Surrogate-model predictions

R-3m Ge4As2Te7(0001)/Fm-3m Cs2SnCl6(111); surrogate r2SCAN+rVV10; ideal work of separation (W_sep) 0.2 J m-2
Pm-3n Nb3Au(110) on F-43m AlSb(110); surrogate r2SCAN+rVV10 (remark: this method failed a lab check: work of separation); ideal work of separation (W_sep) 2.6 J m-2